Surrogate-model predictions

Q: What does ML-estimated HSE06 give for Al on Ga's site next to W on Ga's site in wurtzite GaN?
A: The binding energy with pair and constituents neutral is -0.01 eV.

Task: estimate the estimated HSE06 result for the nearest-neighbour configuration of substitutional Fe on the Si site and Fe substituting for Si in alpha-quartz SiO2 in P3221.
Answer: complex binding energy, Fe_Si(+1) + Fe_Si(+1) → Fe_Si–Fe_Si(+2) -0.47 eV

Task: estimate the surrogate HSE06 result for a complex of a single O interstitial and Sb occupying one Hf site at nearest-neighbour separation in HfZrO4 in Pc (an ordered alloy).
Answer: association energy for Sb_Hf(+1) + O_i(-2) → Sb_Hf–O_i(-1) 0.53 eV

Q: What does ML-HSE06 give for a Li atom at an interstitial site beside the Al vacancy in alpha-Al2O3?
A: The defect-pair binding energy for v_Al(+2) + Li_i(+1) → v_Al–Li_i(+3) is 0.49 eV.